Estimated by a model fitted to DFT

ML-estimated r2SCAN+rVV10 predicts that HfZrO4 (001) (P-1) [baddeleyite (001)] deposited on ScN (100) (Fm-3m) has an ideal work of separation (W_sep) of 1.7 J/m^2.

ML-estimated r2SCAN+rVV10 gives Pnma Ni3B(001) on R-3m MgCN2(01-12) (remark: this method failed a lab check: work of separation) an ideal work of separation (W_sep) of 1.37 J/m^2.

ML-estimated r2SCAN+rVV10 gives KLaO2 (10-14) (R-3m) deposited on KF (100) (Fm-3m) an ideal work of separation (W_sep) of 0.8 J/m^2.

ML-estimated r2SCAN+rVV10 gives TiAl3 (112) (I4/mmm) deposited on GaF3 (01-12) (R-3c) (remark: this method failed a lab check: work of separation) an ideal work of separation (W_sep) of 1.02 J/m^2.

ML-estimated r2SCAN+rVV10 gives P-3m1 Ni2In3(0001) on Cmc21 Ag5SbS4(110) (remark: this method failed a lab check: work of separation) an ideal work of separation (W_sep) of 1.31 J/m^2.

ML-estimated r2SCAN+rVV10 gives Ni(111) on ZrC(001) (rock salt structure) (remark: this method has passed no lab check, and failed one on pairs that react) a separation work of 3.15 J/m^2.

ML-estimated r2SCAN+rVV10 gives PtCoO2 (0001) (R-3m) deposited on TiSi2 (111) (Fddd) an ideal work of separation (W_sep) of 5.38 J/m^2.

ML-estimated r2SCAN+rVV10 gives MgTe (10-10) (P63mc) deposited on BaGeF6 (10-10) (R-3m) an ideal work of separation (W_sep) of 0.37 J/m^2.